Estimates from a network trained on simulations for materials that may not exist

| Crystal | Symmetry | System | Method | Result |
|---|---|---|---|---|
| Hf2(CN2)N2 | P-3m1 | C and N on each other's sites, charge: 0 | ML-DFT (r2SCAN) | energy to exchange two nearby atoms 2.74 eV |
| La₂RuSrIn | P2₁/m | - | ML-DFT (r2SCAN) | plasma frequency 2.27 eV |
| GdAgO₃(1 1 0) surface | Pbcm | - | ML-r2SCAN+rVV10 | surface energy 1.24 J/m² |
| GaBH₁₈C₁₄ | P1 | temperature: 300 | ML-DFT (r2SCAN) | mean lattice thermal conductivity with one isotope of each element at 300 K by the Boltzmann equation in r2SCAN 1.36 W/(m K) |